Estimates from a network trained on simulations for materials that may not exist (not simulated directly)

When Nb(110) on a Si₂N₂O(110) substrate is calculated with ML-r²SCAN+rVV10 with HSE06 band edges, the electron injection barrier is 3.62 eV.